hexagonal Tb₁₆Si₄₀Ni₂₁Pt₃ in P6/mmm was studied in ML-r²SCAN, where its root-mean-square Fermi velocity equals 4.45 ×10⁵ m/s.
RbNa(NO3)2 in P21/c was studied in ML-r2SCAN + SOC, where its k-linear spin-splitting coefficient of the valence band equals 0.0000 eV Å.
Within ML-r²SCAN, Pr2Se2S in Cmcm is found to have a hole effective mass including the polaron correction of 0.72 mₑ.
Na2Al2TeS3 in C2 was studied in ML-r²SCAN, where its elastic constant C33 equals 47 GPa.
Within ML-r²SCAN, YCaIr2Si2 in P4mm is found to have a wavelength of the reflectance dip of 419 nm.
rhombohedral Ru₆Co₆LaB₆ in R-3m was studied in ML-r²SCAN, where its hyperbolic window width equals 0.000 eV.
Within ML-r²SCAN, triclinic NbGaMn₄O₈ in P-1 is found to have a cohesive energy of 5.44 eV/atom.
tetragonal Sc₄Ge₃Au in P4/mmm was studied in ML-r²SCAN, where its g(E_F) equals 0.562 per eV per atom.
Within ML-r²SCAN, rhombohedral GaCo₆La₂P in R-3m is found to have an ε′(633 nm) of -2.8.
Within ML-r²SCAN, orthorhombic Th₃ScAsPdRu in Pmmn is found to have an interband imaginary permittivity ε″ at 2 eV of 18.9.
hexagonal Ru₄Hf₉Si in P6₃cm was studied in ML-r²SCAN, where its Poisson's ratio equals 0.334.
AuBr(001) on SnO₂(110), coincidence cell 4 was studied in ML-r2SCAN+rVV10, where its closest atomic contact across the interface equals 2.92 Å.
monoclinic YGe₂SbO₈ in P2/m was studied in ML-r2SCANh, where its estimated E_gap with SO coupling equals 3.50 eV.
LiIn5S8 in F-43m was studied in ML-r²SCAN, where its hole density-of-states effective mass equals 8.4 mₑ.
BaAgIn in C2/m was studied in ML-r²SCAN, where its root-mean-square Fermi velocity equals 4.66 ×10⁵ m/s.
Within ML-r²SCAN, orthorhombic NdCu₃O₃Cl₃ in Pnma (remark: 4f levels left out) is found to have an estimated min. direct gap (incl. SOC) of 1.08 eV.
orthorhombic TeCeSe₂Sb in Cmcm was studied in ML-r2SCAN+rVV10, where its density of states at the Fermi level equals 0.481 per eV per atom.
Within ML-r²SCAN, CaMg2Ga5 in Immm is found to have an elastic constant C33 of 98 GPa.
orthorhombic Hf₃SiZn₂ in Fmmm was studied in ML-r²SCAN, where its interband imaginary permittivity ε″ at 3 eV equals 12.8.
Within ML-r2SCAN shifted to the HSE06 gap, tetragonal VMgCsO₄ in I-4 is found to have a direct-transition absorption onset at α = 10 × 10⁴ cm⁻¹ of 5.52 eV.
monoclinic Mn₄Co₂O₁₁ in C2/c was studied in ML-r2SCAN+U shifted to the HSE06 gap, where its absorption coefficient at 589 nm from direct transitions equals 0.0 per μm.
Within ML-r²SCAN, Ra2CaO2F2 in I4/mmm is found to have a bulk modulus under hydrostatic loading of 66 GPa.
monoclinic Sn₄Ni₂Sr₃ in C2/m was studied in ML-r²SCAN, where its density of states at the Fermi level equals 0.511 per eV per atom.
Within ML-r²SCAN, monoclinic Ag₂RhLa in C2/c is found to have a N(E_F) including spin-orbit coupling of 0.392 per eV per atom.